| Formula | Functional | Remark | Estimated Tauc gap [eV] |
|---|---|---|---|
| amorphous Ta65Si35 oxide | ML-r2SCAN with HSE06's shift | a learned potential made the glass; this method failed a lab check | 4.93 |
| amorphous S72Nb28 oxynitride with 17% N | ML-r2SCAN with HSE06's shift | a learned potential made the glass; this method failed a lab check | 3.51 |
| amorphous As10Ge12Sb75Te3 | ML-r2SCAN with HSE06's shift | a learned potential made the glass; this method failed a lab check | 0.27 |
| glassy Hf-Sr-O-N (cation ratio Hf:Sr = 83:17, N/(N+O) = 0.11) | ML-r2SCAN with HSE06's shift | a learned potential made the glass; this method failed a lab check | 4.32 |
| amorphous Y46Co40In14 oxide | ML-r2SCAN with HSE06's shift | a learned potential made the glass; this method failed a lab check | 3.87 |
| amorphous Sn52Ga31Si17 oxide | ML-r2SCAN with HSE06's shift | a learned potential made the glass; this method failed a lab check | 2.83 |
| amorphous Ge44Sb12Te44 | ML-r2SCAN with HSE06's shift | a learned potential made the glass; this method failed a lab check | 0.36 |
| glassy La-Al-Sr-O-N (cation ratio La:Al:Sr = 55:29:16, N/(N+O) = 0.12) | ML-r2SCAN with HSE06's shift | a learned potential made the glass; this method failed a lab check | 3.73 |
| glassy TaSiZrOx (Ta:Si:Zr = 47:40:13) | ML-r2SCAN with HSE06's shift | a learned potential made the glass; this method failed a lab check | 5.04 |
| glassy SiLaBaOx (Si:La:Ba = 36:34:30) | ML-r2SCAN with HSE06's shift | a learned potential made the glass; this method failed a lab check | 5.64 |
| glassy ZrLaTaOx (Zr:La:Ta = 57:30:13) | ML-r2SCAN with HSE06's shift | a learned potential made the glass; this method failed a lab check | 5.09 |
| glassy ZrWYTiOx (Zr:W:Y:Ti = 41:24:24:11) | ML-r2SCAN with HSE06's shift | a learned potential made the glass; this method failed a lab check | 4.24 |